Approximate values: calculated results with some random noise added.

As for Si on C's site next to Sn on C's site in C (Fd-3m) (remark: Si_C–Sn_C(-2) may not be converged), the transition level below conduction band (0/-2) with approximate HSE06 comes out at 0.75 eV.
According to approximate HSE06, the transition level below conduction band (+2/+1) for Ga on Hf's site next to a vacancy of O in HfZrO4 (Pc, an ordered alloy) equals 5.35 eV.
With approximate HSE06, the transition level below conduction band (+3/+2) for a defect pair of antisite Ga on the Zn sublattice and substitutional W on the In site in monoclinic InGaZnO4 (P2/m, an ordered alloy) is 0.59 eV.
The approximate HSE06 value of the transition level below conduction band (0/-1) for a defect pair of substitutional Hf on the Al site and an O-site vacancy in sapphire (Al2O3) is about 1.85 eV.
